Approximate values from a learned model for known or invented materials (not calculations)

ML-r2SCAN+rVV10 run on Zn2Be11S12 (space group C2), neutral S vacancy, S-rich finished: formation energy E_f = 4.17 eV
ML-r2SCAN meta-GGA run on CaTlVNi intermetallic (space group Cm, #8), neutral vanadium-site vacancy, V-rich finished: formation energy E_f = 1.13 eV
ML-r2SCAN meta-GGA run on Sr2GeO4 (space group I4/mmm), neutral O vacancy, O-rich finished: formation energy E_f = 5.07 eV
ML-r2SCAN meta-GGA run on pentatitanium trisilicide (space group I4/mcm, #140), neutral Ti-site vacancy, Ti-rich finished: formation energy E_f = 2.52 eV